| compound | method | remark | result |
|---|---|---|---|
| amorphous W49Ta29Ni22 | ML-DFT-r2SCAN | a learned potential made the glass; the modulus is about 15% above a fully relaxed glass's | Young's modulus E 183 GPa |
| amorphous Y44Zr36Ta12Si8 oxide | ML-r2SCAN+rVV10 | a learned potential made the glass | Young's modulus E 119 GPa |
| amorphous SiO2/HfO2 gate stack with 75% Yb–25% Ta oxide dipole layer | ML-DFT-r2SCAN | a learned potential made the glass; this method failed a lab check; the HfO2 is largely crystalline | threshold voltage shift -0.171 V |
| Ni(111) on MoO2(010) (tugarinovite structure) | ML-r2SCAN+rVV10 | this method failed a lab check | ideal work of separation 1.84 J/m2 |